Predictions of a model fitted to DFT for known or invented materials:

Formula & Space group & System & Functional & Remark & Result \\
\hline
triclinic Gd$_{4}$Mg$_{3}$W$_{3}$O$_{18}$ & P$\bar{1}$ & (012) facet & ML-RPBE & - & E$_{ad}$ of H using RPBE 0.20 eV \\
Na2ZnAlSn4 & P21 & temperature: 300 & ML-r2SCAN+rVV10 & - & average LTC at 300 K excluding isotope scattering, from r2SCAN Boltzmann transport calculations 0.93 W/m·K \\
hexagonal Ca$_{6}$PtAs$_{2}$ & P$\bar{6}$2m & (10$\bar{1}$0) facet & ML-DFT-r2SCAN & - & vacuum work function 2.61 eV \\
monoclinic Na$_{4}$Si$_{2}$H & C2/m & - & ML-DFT-r2SCAN & - & predicted energy gap 0.00 eV \\
MgFe4Al8 & I4/mmm & neutral Mg vacancy, Mg-rich & ML-DFT-r2SCAN & - & energy of formation 1.93 eV \\
tetragonal GdNiSi$_{2}$ & I$\bar{4}$m2 & - & ML-DFT-r2SCAN & - & ΔH$_{f}$ -0.82 eV per atom \\
W(110) on a matlockite-type LaOCl(001) substrate & - & - & ML-r2SCAN+rVV10 & this method failed a lab check & W$_{sep}$ 0.62 J/m^2 \\
In0.5Al0.5As/Al0.3125Ga0.6875As0.75Sb0.25 on In0.875Al0.125As(001) & - & - & ML-HSE06 + spin-orbit coupling & this method failed a lab check & ΔE$_{v}$ (In$_{0.5}$Al$_{0.5}$As relative to Al$_{0.3125}$Ga$_{0.6875}$As$_{0.75}$Sb$_{0.25}$) -0.43 eV \\